amorphous Sr59Si34La7 oxynitride with 40% N
functional: an ML model of a learned potential
ρ: 4.17 g/cm^3